Surrogate-model predictions

| compound | theory | remark | result |
|---|---|---|---|
| Ir3Si(101) [I4/mcm]/MgSb2O6(001) [P4_2/mnm] stack | estimated r2SCAN+rVV10 | this method failed a lab check: work of separation | work of separation per unit area 2.71 J/m² |
| R-3m Sb(01-15) on P-3m1 PtSe2(0001) | estimated r2SCAN+rVV10 | - | work of separation per unit area 0.27 J/m² |
| I-42d MgSiAs2(101) on Pm-3m SrMnO3(100) | estimated r2SCAN+rVV10 | - | work of separation per unit area 1.9 J/m² |
| HfSiS(001) [P4/nmm]/YSi2(11-20) [P6/mmm] stack | estimated r2SCAN+rVV10 | - | work of separation per unit area 0.61 J/m² |
| Pd(001) bonded to LiGaO2(100) | estimated r2SCAN+rVV10 | this method failed a lab check: a work of adhesion's change between two substrates | interface separation energy 1.81 J/m² |
| Pm-3n Mo3Si(100) on Fm-3m PbSe(100) | estimated r2SCAN+rVV10 | this method failed a lab check: work of separation | work of separation per unit area 2.03 J/m² |
| BaAg5(0001) [P6/mmm]/TiB(101) [Pnma] stack | estimated r2SCAN+rVV10 | - | work of separation per unit area 2.61 J/m² |
| ZrMo2(110) [Fd-3m]/SrN2O6(110) [Pa-3] stack | estimated r2SCAN+rVV10 | this method failed a lab check: work of separation | work of separation per unit area 2.97 J/m² |
| Bi2MoO6(110) [Pca2_1]/BaCu2O2(001) [I4_1/amd] stack | estimated r2SCAN+rVV10 | - | work of separation per unit area 1.15 J/m² |
| TiW(100) [Fd-3m] [bcc (100)]/ThSe(100) [Fm-3m] stack | estimated r2SCAN+rVV10 | - | work of separation per unit area 2.03 J/m² |
| ThRh3(110) [Pm-3m]/ZrRu(110) [Pm-3m] stack | estimated r2SCAN+rVV10 | - | work of separation per unit area 4.51 J/m² |
| LiZn(100) [Fd-3m]/BiCuS2(001) [Pnma] stack | estimated r2SCAN+rVV10 | this method failed a lab check: work of separation | work of separation per unit area 1.56 J/m² |
| BaTiO3(100) [P4mm]/BaMgF4(010) [Cmc2_1] stack | estimated r2SCAN+rVV10 | - | work of separation per unit area 1.07 J/m² |
| Fm-3m PbS(111) on I41/amd GdVO4(100) | estimated r2SCAN+rVV10 | - | work of separation per unit area 0.32 J/m² |
| HoTl(110) [Pm-3m]/RuAl(111) [Pm-3m] stack | estimated r2SCAN+rVV10 | - | work of separation per unit area 3.77 J/m² |
| CsF(110) [Fm-3m]/SrZnO2(001) [Pnma] stack | estimated r2SCAN+rVV10 | - | work of separation per unit area 1.07 J/m² |